Estimates for ideal, clean interfaces

## cubic TiN(100) covered by orthorhombic PtGe(011)
ML-predicted r2SCAN+rVV10 results
work of separation: 1.4 J m⁻²

## CuZn(110) bonded to Al-ended 211 MAX-structured Ti2AlC(0001)
ML-predicted r2SCAN+rVV10 results
remark: this method has passed no lab check, and failed one on pairs that react
work of separation: 2.7 J m⁻²

## In(101) bonded to fluorite-structured CdF2(111)
ML-predicted r2SCAN+rVV10 results
remark: this method failed a lab check: a work of adhesion's change between two substrates
work of separation: 0.6 J m⁻²

## cubic LuMg(100) covered by cubic YIr2(111)
ML-predicted r2SCAN+rVV10 results
work of separation: 3.7 J m⁻²

## monoclinic Ba2Bi2O5(100) covered by orthorhombic MoP2(021)
ML-predicted r2SCAN+rVV10 results
remark: this method failed a lab check: work of separation
work of separation: 1.3 J m⁻²

## P-3m1 NiTe2(0001) on Fm-3m CaF2(111)
ML-predicted r2SCAN+rVV10 results
remark: this method failed a lab check: work of separation
work of separation: 0.3 J m⁻²

## C2/c LuNbO4(010) on Fm-3m RbI(110)
ML-predicted r2SCAN+rVV10 results
work of separation: 0.3 J m⁻²

## I4/mcm Pt3Ge(101) on Pmmn CuTe(001)
ML-predicted r2SCAN+rVV10 results
work of separation: 0.9 J m⁻²

## rock-salt LiF(100) covered by tetragonal Cu2S(101)
ML-predicted r2SCAN+rVV10 results
work of separation: 0.2 J m⁻²

## C15 YRh2(110) covered by cubic Fe4N(110)
ML-predicted r2SCAN+rVV10 results
work of separation: 4.2 J m⁻²

## Cmcm BaPd(111) on Fm-3m Rh2P(111)
ML-predicted r2SCAN+rVV10 results
work of separation: 1.9 J m⁻²

## rhombohedral GeTe(11-20) covered by pyrochlore Bi2Ir2O7(110)
ML-predicted r2SCAN+rVV10 results
remark: this method failed a lab check: work of separation
work of separation: 1.2 J m⁻²

## delafossite PtCoO2(0001) covered by tetragonal NbPd3(112)
ML-predicted r2SCAN+rVV10 results
work of separation: 5.9 J m⁻²

## P4/mbm Ta3B2(100) on P4/mbm Nb3B2(100)
ML-predicted r2SCAN+rVV10 results
work of separation: 8.1 J m⁻²

## Cmc21 WP2(111) on Pnma GeSe(100)
ML-predicted r2SCAN+rVV10 results
remark: this method failed a lab check: work of separation
work of separation: 1 J m⁻²

## cubic YPd3(100) covered by orthorhombic Y3Ge5(001)
ML-predicted r2SCAN+rVV10 results
work of separation: 3.9 J m⁻²

## P63/mmc Lu(10-11) on C2/m TiO(201)
ML-predicted r2SCAN+rVV10 results
work of separation: 2.6 J m⁻²

## tetragonal BaTiO3(110) covered by α-Pt2Si(112)
ML-predicted r2SCAN+rVV10 results
remark: this method failed a lab check: work of separation
work of separation: 1.4 J m⁻²

## β-BeO2H2(001) covered by rhombohedral AlF3(10-11)
ML-predicted r2SCAN+rVV10 results
work of separation: 1.1 J m⁻²

## orthorhombic InS(010) covered by Heusler Co2MnGe(110)
ML-predicted r2SCAN+rVV10 results
remark: this method failed a lab check: work of separation
work of separation: 1.8 J m⁻²

## antiperovskite Ti3AlN(110) covered by hexagonal V2AlC(0001)
ML-predicted r2SCAN+rVV10 results
work of separation: 4.3 J m⁻²

## wurtzite-derived Mg2PN3(100) covered by orthorhombic GeSe(100)
ML-predicted r2SCAN+rVV10 results
work of separation: 0.6 J m⁻²

## spinel ZnCr2O4(110) covered by zinc-blende BeTe(110)
ML-predicted r2SCAN+rVV10 results
work of separation: 1.7 J m⁻²

## cementite-type Cr3C(011) covered by orthorhombic Ru4Si3(001)
ML-predicted r2SCAN+rVV10 results
work of separation: 5 J m⁻²